crystal  space group  system  theory  result
tetragonal Si₃Ge(210) [diamond structure (310)] on an orthorhombic perovskite NaMgF₃(010) substrate  -  -  ML-r2SCAN+rVV10 with HSE06 band edges  valence offset (film less substrate) 6.06 eV
Pd₂SiY₂  C2/c, No. 15  -  ML-r2SCAN  bulk modulus 104 GPa
Br₉F₄In₃U₂  P2/c, No. 13  -  ML-r2SCAN+rVV10  shear modulus 7.2 GPa
Cu₂H₁₂N₈Ta₁₂  P2₁/c, No. 14  -  ML-r2SCAN+rVV10  estimated band gap 0.00 eV
O₂₉Rb₁₄W₇Zn  P1, No. 1  (102̄) slab, from the bulk band edges  ML-r2SCAN  ionization potential 5.15 eV
BiRh₂Sr₅  I4/mcm, No. 140  (112) slab  ML-r2SCAN  surface energy 0.54 J/m2
LiORb  P6₃/mmc, No. 194  -  ML-HSE06  estimated band gap 3.72 eV
Rh3PtB2  Pm  -  ML-r2SCAN  shear modulus 65 GPa